Machine-learning estimates for real and hypothetical materials

Calculations on Ba2FeInO5 (space group Imma) with ML-hybrid DFT (HSE06) yield a high-frequency relative permittivity of 4.06.